Estimates from a network trained on simulations for known or invented materials (not simulated directly).

compound, symmetry, system, method, result
BaSi2, I41/amd, (100) surface, ML-PBEsol, work function φ 3.1 eV
amorphous Al58Ta35Si7 oxide, -, -, an ML model of a learned potential, mass density ρ_m 4.8 g/cm³